Surrogate-model predictions

estimated HSE06 gives Sr on Zr's site next to interstitial Cu in HfZrO4 in Pc (an ordered alloy) (remark: shallow levels aren't counted) a ε(0/-1) − E_V of 2.66 eV.